# A fitted model's guesses

ML-r²SCAN run on Hf3Ti2Zn3 in No. 71 finished: predicted energy gap = 0.00 eV
ML-TASK run on ordered Cd0.5Zn0.5Pt2 in No. 7 finished: predicted energy gap = 0.00 eV
ML-r²SCAN run on Hf3ScP in No. 31 finished: predicted energy gap = 0.00 eV
ML-r2SCAN+rVV10 run on La16Mn3CoCu12 in No. 166 finished: predicted energy gap = 0.00 eV
ML-r²SCAN run on W4Mn3 in P6/mmm finished: predicted energy gap = 0.00 eV
ML-r²SCAN run on Sc3Rh8Bi in No. 160 finished: predicted energy gap = 0.00 eV
ML-r²SCAN run on Nb34N41 in No. 38 finished: predicted energy gap = 0.00 eV
ML-r²SCAN run on ordered Zr0.5Ti0.5Ir in No. 38 finished: predicted energy gap = 0.00 eV
ML-r2SCAN0 run on Sr4Ca11GaO16 in Cm finished: predicted energy gap = 3.46 eV
ML-r2SCAN+U+rVV10 run on Ni(TiH2SO3)2·4H2O in No. 2 finished: predicted energy gap = 2.48 eV
ML-r²SCAN run on Y5Rh4Ge in No. 123 finished: predicted energy gap = 0.00 eV
ML-GGA-PBEsol run on Ba4Pb3 in No. 220 finished: predicted energy gap = 0.00 eV